ML estimates for possibly hypothetical materials (not first-principles results):

We ran an ML model of the study of adsorption in HSE06+D4 (starting from r2SCAN's structures) on a barium yttrium oxide(012) slab in Pnma, orthorhombic and found that its ΔE_ads of H (HSE06-D4) is 0.31 eV.
We ran ML-r2SCAN+rVV10 on amorphous Si64Ni36 oxide (remark: a learned potential made the glass) and found that its energy of formation ΔE_f is -2.65 eV/atom.
When Ti2N deposited on GaP(001) is calculated with ML-r2SCAN with HSE06 band edges (remark: this method failed a lab check), the E_c − E_F at the interface is 1.14 eV.
When Mg4GaO4(OH)2 in R-3m, rhombohedral is calculated with ML-r2SCAN+U+rVV10, the shear modulus G is 62 GPa.
We ran an ML model of a dielectric-dependent hybrid+SOC on the KTa0.5Sb0.5O3/K0.5Na0.5NbO3 interface, pseudomorphic on PrScO3(001) (remark: this method failed a lab check) and found that its conduction-band edge of K0.5Na0.5NbO3 above that of KTa0.5Sb0.5O3 is -1.33 eV.
When BiCo(PO4)2 in P-3m1, trigonal is calculated with ML-r2SCAN+U+rVV10, the m_h is 2.91 m0.
We ran ML-HSE06+SOC on the Al0.0625Ga0.9375As0.625P0.375/In0.125Ga0.875As0.8125P0.1875 interface, pseudomorphic on GaAs(001) (remark: this method failed a lab check) and found that its conduction-band edge of In0.125Ga0.875As0.8125P0.1875 above that of Al0.0625Ga0.9375As0.625P0.375 is -0.27 eV.
We ran ML-r2SCAN on Zn2HgF6 in R3, rhombohedral and found that its ε_∞ (r2SCAN) is 2.73.